# Learned estimates of DFT results for real and hypothetical materials (not simulated directly)

BaTi0.75Ge0.25O3/AgTaO3 on KTa0.25Nb0.75O3(001) / an ML model of a dielectric-dependent hybrid + spin-orbit coupling (remark: this method failed a lab check) / hole barrier from the first layer into the second -0.39 eV
interface of Sr<sub>0.5</sub>Pb<sub>0.5</sub>Zr<sub>0.75</sub>Ti<sub>0.25</sub>O<sub>3</sub> with LaLuO<sub>3</sub> on YInO<sub>3</sub>(001) / an ML model of a dielectric-dependent hybrid + spin-orbit coupling (remark: this method failed a lab check) / hole barrier from the first layer into the second 0.38 eV
interface of LaSc<sub>0.5</sub>In<sub>0.5</sub>O<sub>3</sub> with PbHf<sub>0.75</sub>Sn<sub>0.25</sub>O<sub>3</sub> on BaSnO<sub>3</sub>(001) / an ML model of a dielectric-dependent hybrid + spin-orbit coupling (remark: this method failed a lab check) / hole barrier from the first layer into the second -0.63 eV
interface of K<sub>0.5</sub>Ag<sub>0.5</sub>NbO<sub>3</sub> with Ba<sub>0.5</sub>Ca<sub>0.5</sub>HfO<sub>3</sub> on SrHf<sub>0.5</sub>Ti<sub>0.5</sub>O<sub>3</sub>(001) / an ML model of a dielectric-dependent hybrid + spin-orbit coupling (remark: this method failed a lab check) / hole barrier from the first layer into the second 0.75 eV
interface of YScO<sub>3</sub> with SrHfO<sub>3</sub> on PbZrO<sub>3</sub>(001) / an ML model of a dielectric-dependent hybrid + spin-orbit coupling (remark: this method failed a lab check) / hole barrier from the first layer into the second 0.63 eV
interface of K<sub>0.5</sub>Ag<sub>0.5</sub>NbO<sub>3</sub> with CaSnO<sub>3</sub> on SrTiO<sub>3</sub>(001) / an ML model of a dielectric-dependent hybrid + spin-orbit coupling (remark: this method failed a lab check) / hole barrier from the first layer into the second 1.27 eV
interface of KTaO<sub>3</sub> with BaHf<sub>0.75</sub>Ti<sub>0.25</sub>O<sub>3</sub> on NdScO<sub>3</sub>(001) / an ML model of a dielectric-dependent hybrid + spin-orbit coupling (remark: this method failed a lab check) / hole barrier from the first layer into the second 0.11 eV
interface of BiInO<sub>3</sub> with PbHf<sub>0.5</sub>Ge<sub>0.5</sub>O<sub>3</sub> on Ba<sub>0.5</sub>Sr<sub>0.5</sub>Zr<sub>0.5</sub>Ti<sub>0.5</sub>O<sub>3</sub>(001) / an ML model of a dielectric-dependent hybrid + spin-orbit coupling (remark: this method failed a lab check) / hole barrier from the first layer into the second -0.01 eV